Surrogate-model predictions

| compound | theory | remark | work of separation [J/m²] |
|---|---|---|---|
| Pm-3m TiRu(111) on P63mc ZnO(10-10) | ML-estimated r2SCAN+rVV10 | this method failed a lab check: work of separation | 2.79 |
| cubic YbIn(110) grown on monoclinic Ga2Se3(010) | ML-estimated r2SCAN+rVV10 | this method failed a lab check: work of separation | 1.58 |